A fitted model's guesses for known or invented materials (not first-principles results):

When the (100) surface of CoPd3Ge4 (space group Pm) is calculated with ML-DFT-r2SCAN, the r²SCAN ΔE_ads(N) is 0.91 eV.
We ran ML-r²SCAN with HSE06 band edges on HfGa₂/Ge(110) (remark: this method failed a lab check) and found that its Ec − EF at the interface is 0.44 eV.
We ran ML-DFT-r2SCAN on orthorhombic Ti₃RhGe₂ (015) (space group Immm, orthorhombic) and found that its work function Φ is 4.19 eV.
When monoclinic Pd₈Si₂P (201̄) (space group C2/m, monoclinic) is calculated with an ML model of the study of adsorption in HSE06+D4 (starting from r²SCAN's structures), the ΔE_H* (HSE06+D4) is -0.33 eV.
When glassy H₂₁N₁₇Nb₄₁Si₂₁ (2.322 g/cm3) is calculated with ML-r²SCAN+rVV10 (remark: a learned potential made the glass), the formation energy per atom (E_form) is -0.40 eV/atom.
We ran ML-r²SCAN+rVV10 on V_Si⁰ in cubic Ba₄SiAs₄ (space group P4̄3n, cubic) (Si-rich) and found that its formation energy E_f is 2.69 eV.
When La(111) on La2SiO5(−101) (X1 oxyorthosilicate structure) is calculated with ML-r²SCAN+rVV10 (remark: this method failed a lab check), the work of interfacial separation per unit area is 1.27 J/m².
When Fm-3m Xe(100) on P63/mmc WSe2(0001), fit 2 is calculated with ML-r²SCAN+rVV10 with HSE06 band edges, the band offset VBM(Xe) − VBM(WSe₂) is -3.02 eV.
When monoclinic GaSnBrCl₄ (space group C2/m, monoclinic) is calculated with ML-r²SCAN+rVV10, the electron band mass is 0.91 m_0.
When monoclinic HgSn₂O₂ICl (space group Cm, monoclinic) is calculated with ML-r²SCAN+rVV10, the mh* is 0.88 m_0.
When amorphous Fe39B44P17 is calculated with ML-DFT-r2SCAN (remark: a learned potential made the glass; the modulus is about 15% above a fully relaxed glass's), the elastic modulus (E) is 194 GPa.
When the Mo(110)/LaScO₃(001) interface is calculated with ML-r²SCAN+rVV10 (remark: this method failed a lab check), the work of interfacial separation per unit area is 2.01 J/m².